Estimated by a model fitted to DFT

When tetragonal KGa3(112)/hexagonal SrAgP(10-10) is calculated with ML-estimated r²SCAN+rVV10, the ideal work of separation (W_sep) is 1.12 J/m².

We ran ML-estimated r²SCAN+rVV10 on tetragonal Ag2ZnSnS4(110)/cubic RbF(100) and found that its ideal work of separation (W_sep) is 0.28 J/m².

When cubic YPd3(111)/triclinic Ca2V2O7(100) is calculated with ML-estimated r²SCAN+rVV10 (remark: this method failed a lab check: work of separation), the ideal work of separation (W_sep) is 1.52 J/m².

When Pnnm Ti2Se(100) on P-3m1 Nd2O2Se(0001) is calculated with ML-estimated r²SCAN+rVV10 (remark: this method failed a lab check: work of separation), the ideal work of separation (W_sep) is 1.61 J/m².